Machine-learning estimates for possibly hypothetical materials:

At the ML-r2SCANh level, orthorhombic Al27As18Cu9Se17Te (Pmm2) shows a formation enthalpy of -0.7 eV per atom.